Machine-learning estimates, not calculations

polar orthorhombic HfO2, nearest-neighbour pair of Ca substituting for Hf and interstitial Be | ML-HSE06 (remark: shallow levels aren't counted) | energy of the -2/-4 transition above the valence band top: 5.77 eV